Learned estimates of DFT results (not first-principles results)

monoclinic AgBi5Nb4O18 [Cm], Tb substitutional on Ag, in the growth environment that most promotes this defect
functional: ML-r2SCAN with HSE06 band edges
remark: further charges may be stable
formation energy (E_F = E_g/2): 0.47 eV